Estimates for ideal, clean interfaces

film of cubic Ba3SnO (100) on fcc aluminum (111)
functional: surrogate r²SCAN+rVV10
W_sep: 1.4 J/m2

film of cubic niobium-tin (110) on cubic lithium chloride (100)
functional: surrogate r²SCAN+rVV10
remark: this method failed a lab check: work of separation
W_sep: 0.6 J/m2